Properties predicted by machine learning for known or invented materials (not simulated directly).

ordered RbI0.25Br0.75 (space group Cmmm, #65) by ML-r²SCAN+rVV10 (remark: without LO-TO splitting) → highest zone-center phonon frequency 123 cm-1